# Neural-network predictions for known or invented materials

La2MgMn3Ga4 (P-4m2)
functional: ML-DFT-r2SCAN
ε2^inter(1.25 eV): 28.4

BaMnIrCu (R3m)
functional: ML-DFT-r2SCAN
ε2^inter(1.25 eV): 19.7

Ni8Al2Sb (Imm2)
functional: ML-DFT-r2SCAN
ε2^inter(1.25 eV): 32.6

Ta6OsPt (Pm-3)
functional: ML-DFT-r2SCAN
ε2^inter(1.25 eV): 42.7

TaZn3Fe3Cu3Ru2 (P-4m2)
functional: ML-DFT-r2SCAN
ε2^inter(1.25 eV): 39.2

HfSc10Cu2IrPt4 (I4/mmm)
functional: ML-DFT-r2SCAN
ε2^inter(1.25 eV): 24.9

Ag7Al2InSb2 (Cmmm)
functional: ML-DFT-r2SCAN
ε2^inter(1.25 eV): 38.2

Rh2AlSi (P4/mmm)
functional: ML-DFT-r2SCAN
ε2^inter(1.25 eV): 15.5